Calculated results with some random noise added

approximate HSE gives arsenic replacing silicon neighboring fluorine replacing carbon in 4H-SiC a donor level (+1/0) above Ev of 2.81 eV.

approximate HSE gives lithium replacing gallium neighboring lithium replacing gallium in monoclinic Ga₂O₃ (remark: the host may rearrange around Li_Ga–Li_Ga(+2); the host may rearrange around Li_Ga–Li_Ga(+1)) a double donor level (+2/+1) above Ev of 0.67 eV.

approximate HSE predicts that carbon replacing gallium neighboring phosphorus replacing nitrogen in GaN (remark: C_Ga–P_N(+1) can rearrange into a lower defect; C_Ga–P_N can rearrange into a lower defect; at or just beyond a band edge in HSE06) has a donor level (+1/0) above Ev of 3.7 eV.

approximate HSE gives indium replacing hafnium neighboring strontium replacing hafnium in monoclinic HfO₂ (remark: the host may rearrange around In_Hf–Sr_Hf(+2); the host may rearrange around In_Hf–Sr_Hf(0)) a transition level (+2/0) above Ev of 0.04 eV.

approximate HSE gives N on O's site next to Si on La's site in hexagonal La2O3 (space group P-3m1) (remark: N_O–Si_La(+6) may not be converged; N_O–Si_La(+5) may not be converged) a transition level (+6/+5) above Ev of 1.77 eV.

approximate HSE gives aluminum replacing tin neighboring niobium replacing tin in tetragonal rutile SnO₂ a donor level (+1/0) above Ev of -0.06 eV.

approximate HSE gives nitrogen replacing oxygen neighboring yttrium replacing zirconium in monoclinic ZrO₂ (remark: N_O–Y_Zr(+6) has rearranged away from the named sites; the host may rearrange around N_O–Y_Zr(+6); N_O–Y_Zr(+6) may not be converged) a transition level (+6/+4) above Ev of 0.63 eV.

approximate HSE gives B on Al's site next to Zr on Al's site in wurtzite AlN (space group P63mc) (remark: some electrons of B_Al–Zr_Al(-2) may be the host's own) a double acceptor level (-1/-2) above Ev of 5.42 eV.